Estimates for ideal, clean interfaces

ML-predicted r2SCAN+rVV10 gives cubic YP (100) on a cubic CoAl2O4 (100) substrate (remark: this method failed a lab check: work of separation) a work of separation of 1.99 J/m². ML-predicted r2SCAN+rVV10 gives cubic TaN (100) on an orthorhombic TiSi (001) substrate a work of separation of 2.62 J/m².